Surrogate-model predictions

1. zircon (ZrSiO4), lanthanum on the zirconium site next to zinc on the zirconium site: surrogate hybrid DFT (HSE06) (remark: shallow levels aren't counted) ε(+1/0) − Ev 0.17 eV
2. YOF (R-3m), Cd migration by the vacancy mechanism, rhombohedral, on Y's site, paired with a vacancy of Y, charge -3: estimated DFT (r2SCAN) migration barrier 2.85 eV